# Output of a DFT surrogate for possibly hypothetical materials

Calculations on Sr$_{6}$ZnTe$_{2}$O$_{12}$ in C2/m with ML-r2SCAN and HSE06 yield a total infrared intensity of 14825 km/mol.

With ML-r2SCAN+U, we obtain for ZrWO$_{4}$ in C2/m a vibrational free energy (100 K) of 65 meV/atom.

Calculations on a PtO$_{2}$ (100)/Sm$_{2}$O$_{2}$Te (101) junction, coincidence cell 3 with ML-r2SCAN+rVV10 yield an interface dipole of 4.0 eV.

With ML-r2SCAN+rVV10, we obtain for BiNaSeS in R3m a distance to the next valence band of 0.55 eV.

Calculations on a RhTe (10$\bar{1}$0)/TiC (100) junction, coincidence cell 2 with ML-r2SCAN+rVV10 yield a contact potential of 0.2 eV.

With ML-r2SCAN shifted to the HSE06 gap, we obtain for LiBSe$_{2}$ in Pna2$_{1}$ an efficiency of an ideal solar cell 0.5 μm thick by direct absorption of 0 %.

Calculations on Fr$_{2}$Hf$_{2}$Tl$_{4}$OsBr$_{10}$F$_{8}$ in C222 with ML-r2SCAN+rVV10 yield a formation energy with spin-orbit coupling of -2.1 eV/atom.

With ML-r²SCAN, we obtain for Au$_{2}$Ir$_{3}$Ga in P4/mmm a colour CIELAB (L*) of 82.

Calculations on Fr$_{2}$HfF$_{6}$ in Immm with ML-r2SCAN + spin-orbit coupling yield a conduction spin splitting coefficient α of 0.000 eV Å.

With ML-HSE, we obtain for Be$_{3}$V$_{2}$Zn$_{3}$In$_{3}$Pt$_{3}$ in P4mm a lead of parallel spins over the best other order of -72 meV per magnetic atom.

With ML-r2SCAN+rVV10, we obtain for a TbN (100)/TaC (100) junction a shortest distance across of 2.2 Å.

Calculations on Ca$_{2}$PtGe$_{3}$ in P6/mmm with ML-r²SCAN yield an elastic constant (C44) of 29 GPa.

With ML-r2SCAN+rVV10, we obtain for ordered NiTe$_{1.5}$S$_{0.5}$ in P6$_{3}$mc a states at Fermi level of 0.48 per eV per atom.

Calculations on BaSiSO$_{6}$ in P312 with ML-r²SCAN yield a largest thickness coupling k2 of 0.1 %.

With ML-r²SCAN, we obtain for CaMn2As2 in I4/mmm a Poisson ratio of 0.34.

With ML-r2SCAN+U+rVV10, we obtain for Cs$_{2}$CrBr$_{4}$ in I4/mmm a log moment slope with log volume of 0.0.